Estimates, from a fitted model

One useful number: NbAg7Se6 has an ML-estimated band gap E_g of 1.13 eV.
One useful number: NdTlS3 has an ML-estimated band gap E_g of 1.96 eV.